Output of a DFT surrogate:

ML-r²SCAN run on K8OsTa7O23N (P4mm), (101) slab finished: surface energy = 1.1 J/m2